# A fitted model's guesses for real and hypothetical materials

At the ML-r²SCAN level, an amorphous SiO2–HfO2 dielectric stack incorporating a layer of Sn–W–O with cation fractions of 75% Sn and 25% W (remark: a learned potential made the glass; this method failed a lab check; the HfO2 is largely crystalline) shows a threshold voltage shift of -0.129 V.

At the ML-r²SCAN level, an amorphous SiO2–HfO2 dielectric stack incorporating a layer of V–Be–O with cation fractions of 75% V and 25% Be (remark: a learned potential made the glass; this method failed a lab check; the HfO2 is largely crystalline) shows a threshold voltage shift of -0.088 V.